{"compound": "ordered Hf0.5Zr0.5NbSi", "space_group": "I-43m", "method": "ML-r²SCAN", "predicted band-gap energy [eV]": 0.00}
{"compound": "amorphous Sn0.9Hf0.1O1.22N0.52 on 4H-SiC", "method": "ML-r2SCAN with hybrid band edges", "remark": "a learned potential made the glass; this method failed a lab check", "ΔEc (Sn0.9Hf0.1O1.22N0.52 relative to 4H-SiC) [eV]": -1.44}
{"compound": "ZrSiO4", "space_group": "I41/amd", "system": "N on O's site", "method": "ML-r2SCAN with HSE06 band edges", "remark": "further charges may be stable", "(+/0) donor level above the valence band [eV]": 1.30}
{"compound": "Sr6Ac3Gd3V7O32(32-3) slab", "space_group": "P1", "method": "ML-r²SCAN", "surface energy per unit area [J/m^2]": 0.81}
{"compound": "film of Y2Au on Si (111), with P segregated at the interface", "method": "ML-r2SCAN with HSE06 band edges", "remark": "this method failed a lab check", "electron Schottky barrier [eV]": 0.26}
{"compound": "K2PbBrF5", "space_group": "I4mm", "method": "ML-r2SCAN+rVV10", "formation energy [eV/atom]": -2.41}
{"compound": "Ti3MoSiB7", "space_group": "Cmcm", "method": "ML-r²SCAN", "intraband plasma frequency [eV]": 3.69}
{"compound": "CoCu2NiGe4", "space_group": "C2221", "method": "ML-r²SCAN", "formation energy [eV/atom]": -0.02}
{"compound": "SnSi2O6", "space_group": "Pbcn", "method": "ML-r2SCAN+rVV10, averaged at 300 K", "average effective mass of holes [mₑ]": 3.5}
{"compound": "monoclinic Pd7Se2 (100)/orthorhombic PtF4 (010) interface", "method": "ML-r2SCAN+rVV10 with HSE06 band edges", "remark": "this method failed a lab check", "electron Schottky barrier [eV]": 1.08}
{"compound": "BaCa4Zn", "space_group": "P4/mmm", "method": "ML-r²SCAN", "shear modulus [GPa]": 10.9}
{"compound": "Sr2Ru3O10", "space_group": "P1", "system": "Ru–O antisite pair, charge: 0", "method": "ML-r²SCAN", "ΔE for site exchange of a nearby atom pair [eV]": 4.70}
{"compound": "TaAgAsP3O13", "space_group": "P2_12_12_1", "system": "carriers: electrons", "method": "ML-HSE06 with spin-orbit coupling where it matters, over all directions", "average electron effective mass [mₑ]": 2.26}
{"compound": "CaCu5In", "space_group": "Pnma", "method": "ML-r²SCAN", "formation energy [eV/atom]": -0.14}
{"compound": "hexagonal CdSe (0001)B on a hexagonal MoTe2 (0001) substrate, fit 2", "method": "ML-r2SCAN+rVV10 with HSE06 band edges", "ΔEv (CdSe relative to MoTe2) [eV]": -0.24}
{"compound": "LaIn0.5Sc0.5O3/LaScO3 heterostructure, coherently strained to (001)-oriented PbZr0.25Sn0.75O3", "method": "an ML model of a dielectric-dependent hybrid+SOC", "remark": "this method failed a lab check", "ΔEc (LaScO3 relative to LaSc0.5In0.5O3) [eV]": -0.28}